Estimated by a model fitted to DFT

Task: estimate the ML-estimated r²SCAN+rVV10 result for Pnnm Pd2B(010) on Pm-3m NbRh3(100).
Answer: work of separation 4.02 J/m²

Q: What does ML-estimated r²SCAN+rVV10 give for the P63/mmc Ho (0001)/Pnma K2SO4 (001) interface (remark: this method failed a lab check: work of separation)?
A: The work of separation is 0.47 J/m².

Q: What does ML-estimated r²SCAN+rVV10 give for the P42/mnm MgH2 (100)/Fm-3m CdF2 (110) interface?
A: The work of separation is 1.59 J/m².

Task: estimate the ML-estimated r²SCAN+rVV10 result for the Pnma SrRuO3 (010)/R-3 CaSnO3 (10-14) interface (remark: this method failed a lab check: work of separation).
Answer: work of separation 1.45 J/m²

Task: estimate the ML-estimated r²SCAN+rVV10 result for the P-1 Nb2Se9 (001)/Pm-3m BaZrO3 (100) interface.
Answer: work of separation 0.39 J/m²

Q: What does ML-estimated r²SCAN+rVV10 give for P63/mmc Hf(0001) on P4/mbm Mo3B2(100)?
A: The work of separation is 4.97 J/m².

Q: What does ML-estimated r²SCAN+rVV10 give for the Pm-3m LiTl (110)/Fd-3m ZnAl2O4 (110) interface (remark: this method failed a lab check: work of separation)?
A: The work of separation is 1.2 J/m².

Q: What does ML-estimated r²SCAN+rVV10 give for the P42/mnm MoO2 (001)/P4/mmm MnAl (001) interface?
A: The work of separation is 2.8 J/m².

Q: What does ML-estimated r²SCAN+rVV10 give for the Pnma Ca2SiO4 (010)/R-3 CaPdF6 (01-12) interface?
A: The work of separation is 1.26 J/m².

Task: estimate the ML-estimated r²SCAN+rVV10 result for P63/mmc NiSb(0001) on Fd-3m Ag2MoO4(111) (remark: this method failed a lab check: work of separation).
Answer: work of separation 1.48 J/m²

Task: estimate the ML-estimated r²SCAN+rVV10 result for the P4/mmm TaRu (110)/P63/mmc V2AlC (0001) interface.
Answer: work of separation 5.28 J/m²

Task: estimate the ML-estimated r²SCAN+rVV10 result for the Im-3m Ta (110)/P63mc CdS (11-20) interface (remark: this method failed a lab check: work of separation).
Answer: work of separation 2.55 J/m²

Task: estimate the ML-estimated r²SCAN+rVV10 result for Pm-3m MgPd(111) on R-3 YI3(0001) (remark: this method failed a lab check: work of separation).
Answer: work of separation 0.57 J/m²

Task: estimate the ML-estimated r²SCAN+rVV10 result for the Fm-3m TaC (100)/Pnma Pd3B (110) interface.
Answer: work of separation 2.36 J/m²

Q: What does ML-estimated r²SCAN+rVV10 give for P6222 NbGe2(0001) on F-43m GaSb(110) (remark: this method failed a lab check: work of separation)?
A: The work of separation is 1.35 J/m².

Task: estimate the ML-estimated r²SCAN+rVV10 result for the R-3m RbHoSe2 (10-14)/F-43m TaRuSb (110) interface.
Answer: work of separation 1.07 J/m²

Task: estimate the ML-estimated r²SCAN+rVV10 result for Pm-3m Ti3AlN(110) on Fm-3m K2PtCl6(110) (remark: this method failed a lab check: work of separation).
Answer: work of separation 2.32 J/m²

Task: estimate the ML-estimated r²SCAN+rVV10 result for P-3m1 Ta2C(0001) on Pm-3m HfRu(111).
Answer: work of separation 5.11 J/m²

Task: estimate the ML-estimated r²SCAN+rVV10 result for Pm-3m TiRe(111) on R-3m RbTmO2(10-14) (remark: this method failed a lab check: work of separation).
Answer: work of separation 1.68 J/m²

Q: What does ML-estimated r²SCAN+rVV10 give for I41/amd YSi2(001) on P-3m1 SiTe2(0001)?
A: The work of separation is 0.59 J/m².

Task: estimate the ML-estimated r²SCAN+rVV10 result for I4/mmm WSi2(101) on I4/mmm Ba2ZrO4(001) (remark: this method failed a lab check: work of separation).
Answer: work of separation 1.38 J/m²

Q: What does ML-estimated r²SCAN+rVV10 give for the Pm-3m KMgH3 (100)/R-3c LaAlO3 (01-12) interface?
A: The work of separation is 2.68 J/m².

Task: estimate the ML-estimated r²SCAN+rVV10 result for the Cmcm Ta3N5 (110)/Pnma BeAl2O4 (101) interface.
Answer: work of separation 2.02 J/m²

Q: What does ML-estimated r²SCAN+rVV10 give for the P4/nmm TaMoN (001)/Fm-3m Cu (100) interface?
A: The work of separation is 2.05 J/m².